Learned estimates of DFT results (not calculations):

[ML-DFT-r2SCAN] La2SiO4Se [Pbcm], (001) surface, from the bulk band edges: ionization potential (IP) = 4.58 eV
[ML-DFT-r2SCAN] Tb4TeS3 [P63/mmc]: ΔE_f = -2.12 eV/atom
[ML-DFT-r2SCAN] a-Ti0.76Si0.24O2 (remark: a learned potential made the glass): static relative permittivity = 18.3
[ML-r2SCAN+rVV10] Ge2H4N2O4 [P-1]: hole effective mass = 5.2 m0
[ML-r2SCAN+rVV10 with HSE06 band edges] Ta2O5 (100) covered by MoO3 (100): VBO (film − the substrate) = -1.35 eV
[ML-DFT-r2SCAN] largely disordered La3Mo deposited on amorphous HfSiO4 (remark: a learned potential made the glass; this method failed a lab check): effective metal work function = 3.60 eV
[ML-r2SCAN+rVV10] Mg3ZnSe4 [P-43m], T/K = 300: κ_lat without phonon-isotope scattering = 16.1 W/m·K
[ML-DFT-HSE06] ZnPPdC2F10 [P-1], (-113) surface, from the bulk band edges: ionization potential (IP) = 8.86 eV
[ML-HSE06+SOC] junction between In0.75Ga0.25As and InP, coherently strained to (001)-oriented GaAs (remark: this method failed a lab check): VBO (first layer − the second layer) = 0.56 eV
[ML-r2SCAN+rVV10] double-layer ThBiTe6 (remark: this method failed a lab check): interlayer separation energy = 0.314 J/m2
[ML-r2SCAN+rVV10] a-Ta0.63Ca0.25Si0.12O2.065 (remark: a learned potential made the glass): mass per unit volume = 6.28 g/cm3
[an ML model of the study of adsorption in HSE06+D4 (starting from r2SCAN+rVV10's structures)] AlSiSe [R-3m], (0001) surface: E_ads of CO (HSE06+D4) = -0.04 eV